Predictions of a model fitted to DFT for materials that may not exist (not first-principles results)

Q: What does ML-HSE06 give for Ti2Nb2FeIrO10 [P-42m]?
A: The predicted band gap is 1.2 eV.

Q: What does ML-r2SCAN with HSE06 band edges give for Zn(Al) in triclinic BaAl₂(P₂O₇)₂ [P-1, #2] (remark: further charges may be stable)?
A: The transition level above valence band (+1/0) is 0.7 eV.

Task: estimate the ML-HSE06 result for V(Bi) in tetragonal Hf₂Ni₂AlBi [I-42d, #122] (remark: further charges may be stable).
Answer: transition level above valence band (0/-1) 0.5 eV

Task: estimate the ML-r²SCAN result for the (100) surface of BeGa4S7 [C2] (from the bulk band edges).
Answer: ionization potential 6.8 eV

Task: estimate the ML-r²SCAN result for a (110)-oriented surface of cubic Ba₂SnGeO₆ [Fm-3m, #225].
Answer: ionization potential 6.1 eV

Q: What does ML-r2SCAN+rVV10 give for amorphous Hf50Yb28Zr22 oxynitride with 41% N (remark: a learned potential made the glass)?
A: The density is 8.5 g/cm³.

Q: What does ML-r2SCAN+rVV10 give for rhombohedral Cs₂K₂BaSb₂H₂ [R3, #146]?
A: The predicted band gap is 1.4 eV.

Task: estimate the ML-HSE06 result for V(Br) in antiperovskite trisodium oxybromide (remark: further charges may be stable).
Answer: transition level above valence band (+1/0) 2.1 eV

Q: What does an ML model of a dielectric-dependent hybrid with spin–orbit coupling give for β-Al1.25In0.25Ga0.5O3/β-Al1.5In0.25Ga0.25O3 on β-Al2O3(010) (remark: this method failed a lab check)?
A: The hole barrier from the first layer into the second is 0.1 eV.

Q: What does ML-r²SCAN give for a (0001)-oriented surface of rhombohedral HfTaN₂ [R-3m, #166]?
A: The surface energy is 2.2 J/m2.

Task: estimate the ML-r2SCAN+D4 result for the (001) surface of HfTeO [P21/m].
Answer: surface energy 0.1 J/m2

Task: estimate the ML-r²SCAN result for rhombohedral Sr₃Y₂Al₉ [R-3m, #166].
Answer: bulk modulus 57 GPa